Estimated by a model fitted to DFT

ML-estimated HSE06 predicts that the nearest-neighbour pair of one In atom in place of a host Al atom and substitutional As on the N site in wurtzite AlN has a neutral-state association energy of -0.07 eV.
ML-estimated HSE06 gives the Fe_Al-Ni_i pair in alpha-Al2O3 (R-3c) a binding energy (positive if they attract) (Fe_Al(-1) + Ni_i(0) → Fe_Al–Ni_i(-1)) of 0.87 eV.
estimated r2SCAN gives the +1 state of the interstitial F atom in zinc-blende GaP a hopping barrier for long-range diffusion of 1.5 eV.
ML-HSE06 predicts that the first-neighbour pair formed by the Si_O substitutional defect and the Ba-on-Hf substitution in Hf0.5Zr0.5O2 in hafnia's polar orthorhombic form, with Hf and Zr in alternate (001) planes has a stabilization energy of the pair in Ba_Hf(-2) + Si_O(+6) → Ba_Hf–Si_O(+4) of 3.4 eV.
ML-r2SCAN predicts that W_int^+2 in silicon has a migration barrier of 1.44 eV.
ML-estimated HSE06 gives substitutional calcium on the silicon sublattice next to a copper atom at an interstitial site in alpha-quartz SiO2 (P3221) (remark: shallow levels aren't counted) a thermodynamic +1/0 level above the valence band of 2.42 eV.
surrogate r2SCAN predicts that Mg_Zr–V_Zr pair in ZrN (rock-salt) has a migration energy of 3.59 eV.
ML-estimated HSE06 predicts that Sc in place of one Ge atom next to interstitial C in hexagonal GeO2 (remark: shallow levels aren't counted) has a ε(+1/0) referenced to the valence band edge of 3.98 eV.
surrogate HSE06 predicts that the C-on-Ga substitution in the first coordination shell of one Fe atom in an interstitial position in β-Ga2O3 (C2/m) has a stabilization energy of the pair in C_Ga(+1) + Fe_i(+2) → C_Ga–Fe_i(+3) of 0.41 eV.
surrogate HSE06 gives the Ta_Ga substitutional defect adjacent to a single O atom replacing N in wurtzite GaN a neutral-state association energy of 0.28 eV.
ML-predicted HSE06 predicts that a Si_C substitution beside Nb replacing a Si atom in 4H-SiC (P63mc) has a binding energy (positive if they attract) (between neutral defects) of 0.64 eV.
estimated HSE06 gives a complex of Y occupying one Hf site and a single As atom replacing Hf at nearest-neighbour separation in monoclinic HfO2 (P21/c) a binding energy of the pair in charge state 0 of 0.5 eV.
ML-predicted HSE06 gives interstitial F beside Ca replacing a Ga atom in InGaZnO4 (P2/m) (an ordered alloy) (remark: shallow levels aren't counted) a 0/-1 level relative to the VBM of 0.93 eV.
ML-predicted r2SCAN predicts that Ta substituting La and migrating via a La vacancy, q = -1 in hexagonal La2O3 has an activation energy for migration of 1.93 eV.
estimated HSE06 predicts that one Zn atom in place of a host Ge atom with substitutional Al on the Ge site as its nearest neighbour in Ge-I (remark: shallow levels aren't counted) has a ε(-1/-2) referenced to the valence band edge of 0.28 eV.
estimated HSE06 gives a single Ta atom replacing Zn as a nearest neighbour of the Si_Zn substitutional defect in zinc-blende ZnS (remark: shallow levels aren't counted) a +3/+1 ionization level above the VBM of 1.9 eV.
ML-estimated HSE06 predicts that In substituting for Zr as a nearest neighbour of the Y-on-Zr substitution in monoclinic ZrO2 has a binding energy when E_F lies at mid-gap of -0.12 eV.
ML-HSE06 gives a complex of iron replacing a gallium atom and substitutional sulfur on the arsenic sublattice in zinc-blende GaAs (remark: shallow levels aren't counted) a location of ε(+1/0) above the valence band edge of 0.04 eV.
ML-estimated HSE06 predicts that As on the S sublattice and one Si atom in place of a host Mo atom side by side in 2H-MoS2 (P63/mmc) has an energy lowering upon pairing, As_S(-1) + Si_Mo(0) → As_S–Si_Mo(-1) of 0.52 eV.
ML-estimated HSE06 gives Zr occupying one Si site next to substitutional B on the Si site in β-Si3N4 (remark: shallow levels aren't counted) a -2/-3 charge-state transition energy above the VBM of 5.59 eV.
ML-predicted HSE06 gives the nearest-neighbour pair of a single B atom replacing Si and the Sb-on-Si substitution in orthorhombic Si2N2O a Fermi-level-dependent binding energy at the valence band's top of 0.17 eV.
surrogate HSE06 gives Ge occupying one Be site in the first coordination shell of substitutional Li on the Be site in wurtzite BeO a complex binding energy with E_F at the conduction band's bottom of -0.92 eV.
ML-estimated r2SCAN predicts that migration of interstitial Zn in C (Fd-3m) (diamond-cubic, charge +2) has a kinetic barrier to long-range diffusion of 2.07 eV.
estimated HSE06 gives a complex of Ag in place of one Ge atom and interstitial Mn in SiGe, ordered as zinc blende (the real alloy is random) (remark: shallow levels aren't counted) a location of ε(+1/0) above the valence band edge of 0.21 eV.
surrogate r2SCAN gives N_O with a neighbouring V_O [-1] in rhombohedral LiTaO3 a migration barrier of 3.24 eV.
estimated HSE06 gives substitutional Cl on the O site as a nearest neighbour of the Ti monovacancy in antiferrodistortive SrTiO3 a charge-neutral pair binding energy of 3.28 eV.
ML-estimated HSE06 predicts that a nearest-neighbor pair of an oxygen interstitial and a Mg_Zn substitution in zinc-blende ZnSe has a binding energy (positive if they attract) (between neutral defects) of 0.29 eV.